Compound & Symmetry & Functional & Volume [Å³ per atom] \\
\hline
LaReO$_{4}$(GeO$_{3}$) & P2$_{1}$, no. 4 & ML-r2SCAN+rVV10 & 15.6 \\